Estimated by a model fitted to DFT

ML-r2SCAN+rVV10 predicts that Fm-3m Ni(110) on P63/mmc Ru2B3(10-10) has an ideal work of separation (W_sep) of 4.27 J m-2. ML-r2SCAN+rVV10 predicts that ZrIr3 (110) on top of OsAl2 (101) (remark: this method failed a lab check: work of separation) has an ideal work of separation (W_sep) of 4.91 J m-2. ML-r2SCAN+rVV10 predicts that Fe3O4 (111) on top of MgSiAs2 (100) (remark: this method failed a lab check: work of separation) has an ideal work of separation (W_sep) of 1.81 J m-2. ML-r2SCAN+rVV10 predicts that C2/m Sr2Ru3O10(100) on R3m MoS2(0001) (remark: this method failed a lab check: work of separation) has an ideal work of separation (W_sep) of 0.39 J m-2. ML-r2SCAN+rVV10 predicts that I4/m Ta4N5(100) on P-62m CaAgAs(10-10) (remark: this method failed a lab check: work of separation) has an ideal work of separation (W_sep) of 2.29 J m-2. ML-r2SCAN+rVV10 predicts that CoPt (100) on top of BaCu2S2 (100) (remark: this method failed a lab check: work of separation) has an ideal work of separation (W_sep) of 2.71 J m-2. ML-r2SCAN+rVV10 gives ScPt3 (100) on top of BaHfN2 (001) (remark: this method failed a lab check: work of separation) an ideal work of separation (W_sep) of 2.1 J m-2. ML-r2SCAN+rVV10 predicts that Co2Si (100) on top of NiGe (011) has an ideal work of separation (W_sep) of 3.59 J m-2. ML-r2SCAN+rVV10 gives Si (110) on top of RbSmSe2 (10-14) an ideal work of separation (W_sep) of 0.76 J m-2. ML-r2SCAN+rVV10 predicts that SrTiN2 (001) on top of TiO2 (112) [I4_1/amd] has an ideal work of separation (W_sep) of 1.04 J m-2. ML-r2SCAN+rVV10 gives P31c Si3N4(10-10) on P-4m2 AlGaAs2(100) [zincblende (110)] an ideal work of separation (W_sep) of 2.18 J m-2. ML-r2SCAN+rVV10 predicts that P21/m TaSe3(001) on Cmcm NiB(110) has an ideal work of separation (W_sep) of 1.4 J m-2. ML-r2SCAN+rVV10 gives Er2O2Se (0001) on top of SrUO4 (01-12) an ideal work of separation (W_sep) of 1.77 J m-2. ML-r2SCAN+rVV10 gives Cu3PSe4 (010) on top of KLaS2 (0001) an ideal work of separation (W_sep) of 0.29 J m-2. ML-r2SCAN+rVV10 gives Be (10-11) on top of IrGe (011) an ideal work of separation (W_sep) of 2.92 J m-2. ML-r2SCAN+rVV10 predicts that TiRu (100) on top of MgSb2O6 (001) (remark: this method failed a lab check: work of separation) has an ideal work of separation (W_sep) of 5.45 J m-2.